Machine-learning estimates, not calculations

Pm-3m LaPd3(100) on Pnma SrRuO3(010) by estimated r2SCAN+rVV10 => work of interfacial separation 3.54 J/m²
Ti2C (110)/AgAlO2 (10-10) junction by estimated r2SCAN+rVV10 (remark: this method failed a lab check: work of separation) => work of interfacial separation 2.69 J/m²
NiAl(110) on TiO2-ended BaTiO3(001) (cubic perovskite structure) by estimated r2SCAN+rVV10 (remark: this method failed a lab check: a work of adhesion's change between two substrates) => work of separation (WoS) 1.62 J/m²
SrGa4 (101)/Ti3Al (10-10) junction by estimated r2SCAN+rVV10 => work of interfacial separation 3.15 J/m²
hexagonal YSi2 (10-10)/AlAs (100) junction by estimated r2SCAN+rVV10 (remark: this method failed a lab check: work of separation) => work of interfacial separation 2.15 J/m²
Zr (10-10)/CdP2 (110) junction by estimated r2SCAN+rVV10 (remark: this method failed a lab check: work of separation) => work of interfacial separation 2.77 J/m²
PtSi (100)/InSb (111)A junction by estimated r2SCAN+rVV10 (remark: this method failed a lab check: work of separation) => work of interfacial separation 1.49 J/m²
Cu3Al (021)/ZrAl3 (001) junction by estimated r2SCAN+rVV10 => work of interfacial separation 2.97 J/m²
SrSn2As2 (0001)/WTe2 (001) junction by estimated r2SCAN+rVV10 => work of interfacial separation 0.32 J/m²
Ni (001)/4H-structured SiC (11−20) stack by estimated r2SCAN+rVV10 (remark: this method failed its lab check) => work of separation (WoS) 3.84 J/m²
InSe (0001) [P-6m2]/Sr2PdO3 (001) junction by estimated r2SCAN+rVV10 => work of interfacial separation 0.44 J/m²
Ga (001)/PrHg (110) junction by estimated r2SCAN+rVV10 => work of interfacial separation 1.92 J/m²